Machine-learning estimates, not calculations

## 4H-SiC, B on Si's site next to interstitial Ni
ML-HSE06 results
remark: shallow levels aren't counted
transition level for 0/-1 relative to the VBM: 1.89 eV

## HfO2 in Pca21, Re occupying one Hf site with one O atom in an interstitial position as its nearest neighbour
estimated HSE06 results
remark: shallow levels aren't counted
thermodynamic -4/-5 level above the valence band: 5.35 eV

## monoclinic ZrO2, Fe on Zr's site next to Ni on Zr's site
surrogate HSE06 results
remark: shallow levels aren't counted
transition level above valence band (+1/0): 0.83 eV

## molybdenite (MoS2) in P63/mmc, extra, interstitial nitrogen atom next to an oxygen atom at an interstitial site
ML-HSE06 results
remark: shallow levels aren't counted
transition level above valence band (0/-1): 0.96 eV

## bixbyite In2O3 in Ia-3, complex of the Mg-on-In substitution and Sr occupying one In site at nearest-neighbour separation
surrogate HSE06 results
remark: shallow levels aren't counted
thermodynamic -1/-2 level above the valence band: 1.5 eV